# Values estimated by a neural network for known or invented materials (not simulated directly)

KZnPuTe₃ (space group No. 63) by ML-r2SCAN+rVV10 → hole effective mass m_p* 0.84 m_e
Ca₂GaTaO₆ (space group No. 31) by an ML model of a calculation of effective masses (r2SCAN on HSE06's structure, without spin-orbit coupling) → ⟨m_h*⟩ 3.8 m_e